Please note that all values here are machine-learned estimates of the indicated method's results, not actual calculations or measurements. Some random noise has been added.

For W at an interstitial site trapped by a dopant-vacancy complex of composition Al4V in diamond-cubic Ge, the incremental binding energy (separate cluster and interstitial minus the combined complex, all neutral) expected from estimated hybrid DFT (HSE06) is about 2.8 eV.
The pair binding energy for neutral pair from neutral constituents (isolated defects minus complex) obtained with estimated hybrid DFT (HSE06) for Sb replacing Si paired with the Mn interstitial in zinc-blende SiGe (ordered alloy) is about 0.21 eV.
What does estimated DFT (r2SCAN) give for the segregation energy per dopant atom of the Y0.8Sr0.2O1.4/Si(001) heterointerface hosting Ta at an interstitial site (remark: an idealized interface; a learned potential made the glass)? -0.1 eV.
Within the estimated hybrid DFT (HSE06) approximation, the pair binding energy (isolated defects minus complex) for neutral pair from neutral constituents for a Zn monovacancy paired with Si on the Zn site in cubic zinc sulfide takes the value about 5.2 eV.
We report the estimated DFT (r2SCAN) relaxed interfacial work of separation for the Mg(0001)/baddeleyite-type HfO2(-111) stack with Mn impurities at 9.2e14 cm⁻² between the layers (remark: not checked against measurements) as 1.10 J/m².
Estimated pairing energy for neutral pair from neutral constituents (> 0 is attractive) for interstitial Co next to interstitial Nb in zinc-blende SiGe (F-43m, an ordered alloy) (estimated hybrid DFT (HSE06)): about 1.1 eV.
Q: What is the estimated r2SCAN+rVV10 interfacial work of separation (both surfaces relaxed, impurity retained by the one that binds it more strongly) for the NiAl(110)/Y-terminated YB2(11-21) junction incorporating F at a coverage of 0.21 ML (remark: this method has passed no lab check, and failed one on pairs that react)? A: 1.02 J/m².
Estimated hybrid DFT (HSE06) predicts the pairing energy for neutral defects (positive = bound) for the W_Si-Bi_Ge complex in zinc-blende Si0.5Ge0.5 (F-43m, an ordered alloy) to be 1.2 eV.
The estimated r2SCAN+rVV10 data give the relaxed adhesion energy (work per area to split the interface, minimized over which surface keeps the impurity) for the interface between Au(111) and TiN(001) containing 12.3 O atoms per square nanometre (remark: this method has passed no lab check, and failed one on pairs that react) as about 0.50 J/m².
If you need the segregation energy per atom (most stable interface position minus a position inside the semiconductor) for a single Sc interstitial at the junction of W (bcc) and Si(001) (remark: an idealized interface), estimated DFT (r2SCAN) gives -2.6 eV.
The estimated hybrid DFT (HSE06) number for the stepwise interstitial binding energy of an interstitial H atom bound to a vacancy whose nearest neighbours include one C in diamond-cubic germanium (remark: all defects neutral) is 3.3 eV.
Our estimated DFT (r2SCAN) estimate of the interfacial segregation energy for the TaC/Ge(110) heterointerface hosting one S atom in an interstitial position (remark: an idealized interface) is -2.8 eV.
The short answer is that the estimated DFT (r2SCAN) best-site segregation energy for the Se_Si substitutional defect at the Si(110) face beneath a layer of VSi2 (remark: an idealized interface) is -2.7 eV.
Within estimated hybrid DFT (HSE06), the binding energy E_b (energy cost of separating the pair) for neutral pair from neutral constituents for a defect pair of an interstitial fluorine atom and an interstitial molybdenum atom (F_i–Mo_i) in cubic diamond (carbon) comes to about 4.3 eV.
With the estimated DFT (r2SCAN) functional, the interface segregation energy (lowest-energy interface site minus semiconductor bulk site) for a single Al interstitial at the boundary between Ge(111) and a film of ScPd (remark: an idealized interface) works out to about -2.9 eV.
In estimated r2SCAN+rVV10, the work of separation associated with Rh(001) deposited over H at an areal density of 3.3 nm^-2 on LaScO3(100) (remark: this method failed a lab check: a work of adhesion's change between two substrates) is about 1.84 J/m².
In estimated DFT (r2SCAN), the energy of segregation (dopant at the optimal interface site minus dopant in the semiconductor) associated with Bi on a host lattice site sitting between the Ga0.9Al0.1O1.5 film and the Si(001) surface (remark: an idealized interface; a learned potential made the glass) is -0.6 eV.
The estimated hybrid DFT (HSE06) value of the total vacancy-dopant binding energy for the Mg3TeV cluster in Si-I (remark: all defects neutral) is 7.78 eV.
